Estimates for ideal, clean interfaces

a TaC(100)/CdTe(110) junction was studied in estimated r2SCAN+rVV10 (remark: this method failed a lab check: work of separation), where its work of separation (WoS) equals 0.71 J/m².
Within estimated r2SCAN+rVV10, Pm-3n Nb3Au(110) on P41212 SiO2(001) (remark: this method failed a lab check: work of separation) is found to have a work of separation (WoS) of 2.82 J/m².
Within estimated r2SCAN+rVV10, Fm-3m Co2FeAl(110) on F-43m CdS(110) (remark: this method failed a lab check: work of separation) is found to have a work of separation (WoS) of 1.87 J/m².
Within estimated r2SCAN+rVV10, a rhombohedral MoS₂(0001)/K₃P(101̄0) junction is found to have a work of separation (WoS) of 0.46 J/m².
a FeRh(110)/Sr₂GeSe₄(010) junction was studied in estimated r2SCAN+rVV10 (remark: this method failed a lab check: work of separation), where its work of separation (WoS) equals 1.38 J/m².
Within estimated r2SCAN+rVV10, a TiIr₃(100)/Co₂FeAl(110) junction is found to have a work of separation (WoS) of 5.13 J/m².
Within estimated r2SCAN+rVV10, I4/mcm Zr2Si(001) on I4/m Nb4N5(100) is found to have a work of separation (WoS) of 3.66 J/m².
Within estimated r2SCAN+rVV10, P21/m HfTe3(001) on Fm-3m TaN(100) is found to have a work of separation (WoS) of 1.22 J/m².